compound	space group	case	theory	median speed of heat-carrying phonons [km s⁻¹]
GaCsSe₂	Fddd	at 300 K	ML-r2SCAN+rVV10	1.50
K2WO4	R-3	at 300 K	ML-DFT-r2SCAN	1.69
LiYTeSe	Cmm2	at 300 K	ML-r2SCAN+rVV10	1.87
ZnBeSe2	Pna21	at 300 K	ML-DFT-r2SCAN	2.52
AgPr₂C₂N₄F₃	C2/c	at 300 K	ML-DFT-r2SCAN	2.31
BiFe2ScO6	R3	at 300 K	ML-r2SCAN+U	2.94
Hf₂La₃Rb₄K₆F₂₇	Cmcm	at 300 K	ML-DFT-r2SCAN	1.87
Fe₂Ra₃S₆	I4/mmm	at 300 K	ML-r2SCAN+U	1.87